Properties predicted by machine learning for known or invented materials (not simulated directly).

[ML-r2SCAN + SOC] WO4 in C2/c: valence-band spin-splitting strength α_v = 0.0000 eV Å
[ML-r2SCAN shifted to the HSE06 gap] Sc6SO12 in R-3: birefringence Δn at 589 nm = 0.026
[ML-r2SCAN+rVV10] Fd-3m YRh2(110) on an I-42d CuInS2(101) substrate: interface dipole potential step ΔV = -1.13 eV
[ML-DFT-r2SCAN] Sr4Ir8As7 in P21/m: mean imaginary dielectric constant ε₂ due to interband transitions at wavelengths of 800 to 2500 nm = 27.3
[ML-DFT-r2SCAN] LuC2 in I4/mmm: Debye temperature = 359 K
[ML-r2SCAN+rVV10] MgC4N6 in Pnma, (001) surface plane: predicted surface bandgap E_g = 4.82 eV
[ML-DFT-r2SCAN] Ta2Re in P-3m1: worst-axis ρ_0λ = 12.1 ×10⁻¹⁶ Ω m²
[ML-r2SCAN+U] BaNi2(AsO4)2 in R-3, neutral Ni monovacancy, in the nickel-rich limit: total magnetic moment change ΔM = 0.20 μB
[ML-DFT-r2SCAN] RbLi3Al4Ge6O20 in P-1: phonon free energy at 298 K = 55 meV per atom
[ML-r2SCAN+rVV10] SiAs2S5 in P-421m: bandgap pressure coefficient α_P = -129 meV/GPa
[ML-DFT-r2SCAN] Mg4TaPPt2 in Cmmm: elastic tensor component C44 = 42.9 GPa
[ML-DFT-r2SCAN] Fe7Ni8Ge8 in F-43m: FM stabilisation energy against the most favourable competing order = 25 meV per magnetic atom